Machine-learning estimates for possibly hypothetical materials (not first-principles results)

At the ML-r²SCAN level, the (110) surface of Na3CoO2 (space group P42/mnm) shows a surface energy of 0.44 J/m2. According to ML-r2SCAN with HSE06 band edges, a vacant Na site in Na2Ge(NH2)6 (space group R-3, no. 148) (remark: further charges may be stable) has a transition level above valence band (0/-1) of 1.84 eV. According to ML-r²SCAN, NiMg2O3 (space group Cmc21, no. 36) (temperature: 300) has a mean lattice thermal conductivity with one isotope of each element at 300 K by the Boltzmann equation in r2SCAN of 24.7 W/(m K). According to ML-HSE, Li4YNi2BiSe2O5 (space group P-1, no. 2) has a predicted band gap of 2.06 eV. At the ML-r²SCAN level, amorphous SiO2/HfO2 with an oxide layer of 50% Ba and 50% Tm (remark: a learned potential made the glass; this method failed a lab check; the HfO2 is largely crystalline) shows a threshold shift of -0.888 V. According to ML-r²SCAN, the (2-21) surface of LaBN2 (space group P-1) has a surface energy of 1.19 J/m2. At the ML-r2SCAN+rVV10 with HSE06 band edges level, Os(0001) on SrMoO4(001) (scheelite structure) shows an electron barrier of 1.17 eV. According to ML-r²SCAN, Cs2SiH6 (space group Pccn) has a mean electron effective mass of 0.61 m_e. According to ML-r²SCAN, La5InPd2 (space group I4/mcm, no. 140) has a shear modulus of 12.0 GPa. At the ML-HSE06 + spin-orbit coupling level, the Ge/AlxGa1−xAs (x = 0.25) heterojunction, pseudomorphic on GaAs(001) (remark: this method failed a lab check) shows a hole barrier from the first layer into the second of 0.73 eV. According to ML-HSE06 + spin-orbit coupling, the In0.5Al0.25Ga0.25As/In0.25Ga0.75As0.25Sb0.75 heterojunction, pseudomorphic on InP(001) (remark: this method failed a lab check) has a hole barrier from the first layer into the second of -0.88 eV. At the ML-r2SCAN+rVV10 level, amorphous Si61Fe30Al9 oxynitride with 60% N (remark: a learned potential made the glass) shows a formation energy of -1.60 eV/atom. According to ML-HSE06 + spin-orbit coupling, the In0.4375Al0.5625As0.25P0.75/Zn0.25Cd0.75S0.8125Se0.1875 heterojunction, pseudomorphic on Ge(110) (remark: this method failed a lab check) has an electron barrier from the first layer into the second of -0.62 eV. According to ML-r2SCAN+rVV10, monolayer GaSe in contact with CoSi2(110) has a unrelaxed work of separation of 0.42 J/m². At the ML-r²SCAN level, Ca2Mg6SnP6 (space group R-3, no. 148) shows an electronic permittivity by r2SCAN of 8.3. According to ML-r²SCAN, an isolated Y solute atom in Cu has a heat of solution from its element of 1.07 eV.